# Neural-network predictions for real and hypothetical materials

Calculations on Sr3RuO5 (space group P4/mbm) with ML-r²SCAN yield an interband part of Im ε(ω) at a photon energy of 5 eV of 2.4.